compound, functional, n-type Schottky barrier [eV]
SrHfO3 (001)–Pd (111) interface, ML-r²SCAN+rVV10 with HSE06 band edges, 2.73